Estimates from a network trained on simulations for real and hypothetical materials.

compound	space group	method	RMS Fermi velocity [×10⁵ m/s]
orthorhombic Zr₄Mn₄Ru₂Pt₃Au₃	Pmmm	ML-DFT (r2SCAN)	3.5
Ca3Co4As4	I-43m	ML-DFT (r2SCAN)	2.7
tetragonal CaPuRh₂	P4/mmm	ML-DFT (r2SCAN)	3.7
RaAl4VZn5Mo6	Cmmm	ML-DFT (r2SCAN)	3.1
orthorhombic Hf₃Pt₄Ge₄	Immm	ML-DFT (r2SCAN)	3.3
trigonal Cu₃Sn₉Cl₁₅F₅	P3̄m1	ML-DFT (r2SCAN)	1.7
cubic Hf₂Zr₇Al₃Zn₃Pt₇	F4̄3m	ML-DFT (r2SCAN)	2.0
cubic Ta₃P	Pm3̄n	ML-DFT (r2SCAN)	3.9
triclinic Mg₂TiZn₈In	P1	ML-DFT (r2SCAN)	4.9
orthorhombic BaPtIn₂Ga₂	Pmma	ML-DFT (r2SCAN)	6.3
ScNi6Ge4	P-6m2	ML-DFT (r2SCAN)	3.0
trigonal TiAl₃Ga₃SnPd₄	P31m	ML-DFT (r2SCAN)	6.3
monoclinic Rb₉Zr₁₄Al₃Se₂₄S₂	C2/m	ML-r²SCAN+rVV10	2.9
orthorhombic La₂Al₃	Fdd2	ML-DFT (r2SCAN)	2.2
tetragonal ZrNGeAl	I4₁md	ML-DFT (r2SCAN)	6.3
tetragonal CaNb₂Ir₂	I4/mmm	ML-DFT (r2SCAN)	4.5